Estimates, from a fitted model

For each compound: ML-estimated linear expansion coefficient [×10⁻⁶ K⁻¹]; ML-estimated average atomic volume [Å³]; ML-estimated heat conductivity [W/(m K)]; ML-estimated elastic modulus E [GPa]
BiGa4B3O12 | 7.2 10.29 2.91 162
Ge2Au0.9Ni0.1 | 15 18.80 14.6 74
TeH2 | 23 20.9 4.76 11.8
Sn3Ga4S12 | 10 24.3 1.84 42.4
Ga6YbSe10 (P3_221) | 10 25.2 1.25 51
RbSm3Be4B2S12 | 13 19.81 1.32 70
Si2Au | 10 17.73 16.2 129
Cu6Mn2Ti3Ge2O20 | 6.5 10.95 2.80 150
Ca2BrF3 | 21 16.69 2.79 72
SrBH5 | 22 10.52 2.68 40.2
AlZrNb2C2 | 7.9 13.92 22.5 309
CoBr | 25 21.9 3.02 31.4
TiCaCl6 | 22 27.2 1.35 23.1
HfTe | 10 22.9 4.99 158
Ca2GeO5 | 10 14.21 3.82 97
ScCoO3 (Pna21) | 9 9.60 6.5 257
OsO3 | 2.5 12.65 70 275
V2YPrO8 (I4_1/amd) | 4.6 14.03 6.9 122
Al6P | 14 18.20 34.2 104
Ti8Sr5I3 | 19 28.5 1.93 47.8
Co2Hf2O7 | 7.1 10.29 5.2 282
Mn3Nb2O8 | 8 11.61 2.69 149
IrIO4 | 13 13.39 4.52 119
K0.9Na0.1AlSiO4 | 12 14.32 2.52 84
Yb2Al2PbO7 | 7.4 12.41 3.17 182
NdMgAgSb2 | 14 26.7 1.59 75
Lu1.9O3Yb0.1 | 7.7 14.08 7.7 196
FeCo2Ge2H5O10 | 10 9.66 2.74 105
Ca0.25Sr0.75MnO3 | 11 11.27 2.27 213
Sr3CaGe2O6 | 12 16.30 1.59 100
TiTeH9C3OF5 | 26 11.04 1.39 15.0
Al1.08Nb0.008Ta0.092Ti0.82 | 11 16.28 23.7 188